{"compound": "CaSc13TlSn4Te25", "space_group": "P-1", "system": "temperature: 300", "method": "ML-r2SCAN+rVV10", "mean κ_lat at 300 K with no phonon–isotope scattering (r2SCAN phonon BTE) [W/m-K]": 0.7}
{"compound": "BaxPb1−xHfO3 (x = 0.5)/SrxPb1−xHfO3 (x = 0.5) heterojunction, (001) orientation, at the in-plane lattice constant of SrHfO3", "method": "an ML model of a dielectric-dependent hybrid + spin-orbit coupling", "remark": "this method failed a lab check", "conduction band step from Ba0.5Pb0.5HfO3 to Sr0.5Pb0.5HfO3 [eV]": 0.2}
{"compound": "GeSb2S4", "space_group": "R-3m", "system": "S migration by the vacancy mechanism, charge: -2, path: the easiest", "method": "ML-r2SCAN+rVV10 on a learned potential's paths", "migration energy barrier [eV]": 0.7}
{"compound": "β-Al0.75In0.25GaO3/β-AlGaO3 on β-Al1.25Ga0.75O3(001)", "method": "an ML model of a dielectric-dependent hybrid + spin-orbit coupling", "remark": "this method failed a lab check", "conduction band step from β-Al0.75In0.25GaO3 to β-AlGaO3 [eV]": 0.6}